- monoclinic Si3Ge7S21 (P2_1/c): ML-r2SCAN+rVV10 bulk modulus 18 GPa
- orthorhombic Sc2GeBi4Te2 (Pnma): ML-r2SCAN meta-GGA bulk modulus 39 GPa
- tetragonal CaSi2As2 (P4_2mc): ML-r2SCAN meta-GGA bulk modulus 60 GPa
- orthorhombic Cs44Si7Te3As22 (Pnma): ML-r2SCAN+rVV10 bulk modulus 16 GPa
- monoclinic ZnMn2O4 (zinc manganese oxide) (P2/m): ML-r2SCAN+U bulk modulus 123 GPa
- orthorhombic Nb2Y24Si9Ge3Te15 (Cmcm): ML-r2SCAN+rVV10 bulk modulus 70 GPa
- hexagonal Sc10In3Bi3 intermetallic (P-62m): ML-r2SCAN meta-GGA bulk modulus 71 GPa
- PtGe2 (I41/amd): ML-r2SCAN meta-GGA bulk modulus 128 GPa